Neural-network predictions (not first-principles results).

Within ML-r2SCAN+rVV10, a neutral missing As atom in triclinic lanthanum tungsten arsenide LaW2As5 [P-1, No. 2] (As-rich) is found to have a formation enthalpy of 2.24 eV.

Within ML-r2SCAN+rVV10, amorphous Sb33Ge12Se55 (remark: a learned potential made the glass) is found to have a volumetric mass density of 5.06 g/cm^3.